crystal; space group; case; method; remark; acceptor ionization energy (0/-1) [eV]
Cs4NaGeWO3F9; R3m, rhombohedral; W vacancy; ML-r2SCAN with HSE06 band edges; further charges may be stable; 2.89